Crystal & Space group & Case & Method & Adsorption energy of OH by r2SCAN [eV] \\
\hline
Ta₂C & P3̄m1 & (0001) face & ML-DFT (r2SCAN) & -2.3 \\